{"formula": "bilayer SbGaO3", "xc": "ML-r2SCAN+rVV10", "remark": "this method failed a lab check", "work of separation [J/m²]": 0.423}
{"formula": "bilayer VIrS4", "xc": "ML-r2SCAN+rVV10", "remark": "this method failed a lab check", "work of separation [J/m²]": 0.364}
{"formula": "two-layer VOI", "xc": "ML-r2SCAN+rVV10", "remark": "this method failed a lab check", "work of separation [J/m²]": 0.263}
{"formula": "bilayer TaMn2Se3", "xc": "ML-r2SCAN+rVV10", "remark": "this method failed a lab check", "work of separation [J/m²]": 0.331}
{"formula": "two-layer TiCu2Se4", "xc": "ML-r2SCAN+rVV10", "remark": "this method failed a lab check", "work of separation [J/m²]": 0.367}
{"formula": "two-layer Ti2PS2", "xc": "ML-r2SCAN+rVV10", "remark": "this method failed a lab check", "work of separation [J/m²]": 0.371}
{"formula": "two-layer BaPS3", "xc": "ML-r2SCAN+rVV10", "remark": "this method failed a lab check", "work of separation [J/m²]": 0.238}
{"formula": "two-layer CaMgP2S6", "xc": "ML-r2SCAN+rVV10", "remark": "this method failed a lab check", "work of separation [J/m²]": 0.209}
{"formula": "two-layer SiH", "xc": "ML-r2SCAN+rVV10", "remark": "this method failed a lab check", "work of separation [J/m²]": 0.155}
{"formula": "two-layer Nb2PdS6", "xc": "ML-r2SCAN+rVV10", "remark": "this method failed a lab check", "work of separation [J/m²]": 0.350}
{"formula": "two-layer PtTeS4", "xc": "ML-r2SCAN+rVV10", "remark": "this method failed a lab check", "work of separation [J/m²]": 0.301}
{"formula": "two-layer Zn2In2Te5", "xc": "ML-r2SCAN+rVV10", "remark": "this method failed a lab check", "work of separation [J/m²]": 0.308}
{"formula": "bilayer CrAg2Se4", "xc": "ML-r2SCAN+rVV10", "remark": "this method failed a lab check", "work of separation [J/m²]": 0.347}
{"formula": "bilayer V2CS2", "xc": "ML-r2SCAN+rVV10", "remark": "this method failed a lab check", "work of separation [J/m²]": 0.401}
{"formula": "two-layer AlNiS3", "xc": "ML-r2SCAN+rVV10", "remark": "this method failed a lab check", "work of separation [J/m²]": 0.344}
{"formula": "two-layer AcBr2", "xc": "ML-r2SCAN+rVV10", "remark": "this method failed a lab check", "work of separation [J/m²]": 0.206}